ML-r2SCAN with HSE06 band edges gives the CrP₂/ZnO(0001) contact (remark: this method failed a lab check) an Ec − EF at the interface of -0.1 eV.
ML-r2SCAN+U gives W₃Mo₅Cr₃Ca₂O₂₄ in P3̄1c (at 300 K) a κ_lat without phonon-isotope scattering of 7 W m-1 K-1.
ML-r2SCAN meta-GGA gives CoBe on top of a-HfO₂, with 7 interfacial O atoms per nm² (remark: a learned potential made the glass; this method failed a lab check) a WF_eff of 4.4 eV.
ML-HSE06 + spin-orbit coupling gives Hg0.25Mg0.75S/In0.125Al0.4375Ga0.4375Sb on In0.962Ga0.038P(001) (remark: this method failed a lab check) a conduction band discontinuity ΔEc (positive if higher in In₀.₁₂₅Al₀.₄₃₇₅Ga₀.₄₃₇₅Sb) of 0.5 eV.
ML-HSE06 + spin-orbit coupling predicts that an In₀.₃₇₅Ga₀.₆₂₅As₀.₇₅P₀.₂₅/AlAs heterostructure, (110) orientation, at the in-plane lattice constant of GaAs (remark: this method failed a lab check) has a conduction band discontinuity ΔEc (positive if higher in AlAs) of 0.2 eV.
ML-r2SCAN with HSE06 band edges gives the Sc₃RuC₄/SiGe(100) contact (remark: this method failed a lab check) an Ec − EF at the interface of 0.4 eV.
ML-r2SCAN+rVV10 predicts that Li2BiAsS4 in P1 has a shear modulus μ of 17 GPa.
ML-r2SCAN+rVV10 gives a film of La(111) on La₂SiO₅(1̄01) (remark: this method failed a lab check) a work of separation W_sep of 1.3 J/m^2.
ML-r2SCAN meta-GGA gives CuPt₈As₂ in Cm a plasma energy of 3.2 eV.
ML-r2SCAN+rVV10 with HSE06 band edges gives a film of Pt₃Sn(111) on MgF₂(101) an Ec − EF at the interface of 3.7 eV.
ML-r2SCAN meta-GGA gives Al₄PtRu₃ in R3̄m a plasma energy of 6.0 eV.
ML-r2SCAN+rVV10 with HSE06 band edges gives Ir(100)/single-layer MoSe₂ (remark: this method failed a lab check) an Ec − EF at the interface of 0.9 eV.
ML-r2SCAN with HSE06's shift gives a-Si₀.₆₁Zr₀.₃₉O₀.₉₂N₀.₇₂ (remark: a learned potential made the glass; this method failed a lab check) a predicted optical band gap (Tauc) of 3.7 eV.
ML-r2SCAN meta-GGA gives the (101) surface of Er2ZnSe4 in Pnma a surface energy γ of 0.7 J/m^2.
ML-r2SCAN meta-GGA gives Al₄Pt₃Sr₂Si in P4̄m2 a plasma energy of 4.5 eV.
ML-r2SCAN on a learned potential's paths predicts that vacancy-mediated Lu self-diffusion in BiLu₃S₆ in Ia3̄ (ion charge: 1, path: the easiest) has a migration energy barrier of 1.6 eV.